{"formula": "Ba2YGaS5", "sg": "Cmm2", "xc": "ML-r2SCAN+rVV10 and r2SCAN", "absolute infrared intensity of the most intense band [km/mol]": 642}
{"formula": "KAuAsSe2S", "sg": "C2/m", "xc": "ML-r2SCAN+rVV10 shifted to the HSE06 gap", "index of refraction at 589 nm": 3.16}
{"formula": "Al4B2PdPbO12", "sg": "P-1", "xc": "ML-DFT-r2SCAN", "ω_max [cm^-1]": 1328}
{"formula": "iron yttrium oxide FeY2O4", "sg": "P42/mbc", "xc": "ML-r2SCAN+U+rVV10", "E(lowest non-FM order) − E(FM) [meV per magnetic atom]": -31}
{"formula": "GeScSi", "sg": "Pnma", "xc": "ML-DFT-r2SCAN", "speed of longitudinal sound waves [km s⁻¹]": 6.07}
{"formula": "Li18Sb3S10Cl3O5", "sg": "P21212", "xc": "ML-DFT-r2SCAN", "speed of longitudinal sound waves [km s⁻¹]": 5.00}
{"formula": "silver gadolinium oxide AgGdO2", "sg": "P63/mmc", "xc": "ML-DFT-r2SCAN", "reflectance R (hν < Eg)": 0.133}
{"formula": "MnRhAl4 intermetallic", "sg": "P4/mmm", "xc": "ML-DFT-r2SCAN", "absolute spin polarisation at the Fermi level [%]": 2.0}
{"formula": "V3Si6Ni8As3Pt4", "sg": "R32", "xc": "ML-DFT-r2SCAN", "unscreened plasma energy of the conduction electrons [eV]": 2.15}
{"formula": "chromium zirconium niobium oxide CrZr2NbO", "sg": "P4/mmm", "xc": "ML-DFT-r2SCAN", "elastic stiffness C44 [GPa]": 85.3}
{"formula": "3C-Ag (100)/orthorhombic perovskite YScO3 (001)", "xc": "ML-r2SCAN+rVV10", "closest atomic contact across the interface [angstrom]": 2.29}
{"formula": "La2RhSn", "sg": "Fm-3m", "xc": "ML-DFT-r2SCAN", "absorption cross section per unit volume of a small sphere in water from 700 to 1350 nm [μm²/μm³]": 6.53}
{"formula": "potassium tin phosphide KSnP", "sg": "P63mc", "xc": "ML-r2SCAN+rVV10 and r2SCAN", "valence-band Fröhlich constant": 0.66}
{"formula": "calcium tin telluride Ca3SnTe4", "sg": "Cmmm", "xc": "ML-r2SCAN+rVV10 and r2SCAN", "strongest infrared line wavenumber [cm^-1]": 124}
{"formula": "Li2Sc4Mn3Ga3Te9", "sg": "Fmm2", "xc": "ML-DFT-r2SCAN", "elastic anisotropy (universal index)": 0.33}
{"formula": "K2U3Te4O18", "sg": "P-1", "xc": "ML-DFT-r2SCAN", "E-modulus [GPa]": 58}
{"formula": "In0.625Ga0.375As/In0.125Al0.4375Ga0.4375P heterojunction on In0.375Al0.625As(001)", "xc": "ML-HSE06+SOC", "predicted band gap of In0.625Ga0.375As [eV]": 0.549}
{"formula": "barium palladium scandium oxide BaPdSc2O6", "sg": "Cm", "xc": "ML-r2SCAN+rVV10", "phonon free energy at 600 K [meV atom⁻¹]": -48}
{"formula": "Mo3Ge2", "sg": "I4/mcm", "xc": "ML-DFT-r2SCAN", "Im(ε) at 633 nm": 22.8}
{"formula": "LaW2 intermetallic", "sg": "Fd-3m", "xc": "ML-r2SCAN+rVV10", "density of states at the Fermi energy [per eV per atom]": 1.00}
{"formula": "molybdenum tungsten manganese carbide Mo3W2MnC4", "sg": "Amm2", "xc": "ML-DFT-r2SCAN", "cohesive energy [eV atom⁻¹]": 6.77}
{"formula": "KAcSn2Te2O12", "sg": "P312", "xc": "ML-DFT-r2SCAN", "mean atomic volume [Å³/atom]": 15.5}
{"formula": "Sc3Ir2Cu intermetallic", "sg": "P4/mmm", "xc": "ML-DFT-r2SCAN", "intensity reflection coefficient at 550 nm [%]": 48.9}
{"formula": "AcBrClF", "sg": "R3m", "xc": "ML-r2SCAN+rVV10 shifted to the HSE06 gap", "predicted absorption onset relative to the band gap [eV]": 0.172}
{"formula": "Au4SnSb2", "sg": "C2/c", "xc": "ML-DFT-r2SCAN", "Debye temperature θD [K]": 143}
{"formula": "Y2Ir3Sb", "sg": "P63/mmc", "xc": "ML-DFT-r2SCAN", "wavelength of the dip in R(λ) [nm]": 611}
{"formula": "Li2Sb2(C2O4)F6", "sg": "C2/c", "xc": "ML-DFT-r2SCAN", "elastic stiffness C11 [GPa]": 56}
{"formula": "InAl3As4", "sg": "P-43m", "case": "neutral In vacancy, In-rich", "xc": "ML-DFT-r2SCAN", "energy of formation with atoms fixed at their unrelaxed positions [eV]": 4.37}
{"formula": "Lu2Fe3CoO8", "sg": "P-1", "xc": "ML-r2SCAN+U", "largest magnetic moment from the spin density integrated over an atomic sphere [μ_B]": 3.94}
{"formula": "LiZn3CuSi6Ag2", "sg": "P4mm", "xc": "ML-DFT-r2SCAN", "elastic stiffness C11 [GPa]": 150}
{"formula": "Ni16O15(OH)2", "sg": "P-1", "xc": "ML-r2SCAN+U", "elastic anisotropy (universal index)": 0.100}
{"formula": "CeBr2F", "sg": "P63/mmc", "xc": "ML-r2SCAN+rVV10 shifted to the HSE06 gap", "nc(589 nm)": 1.80}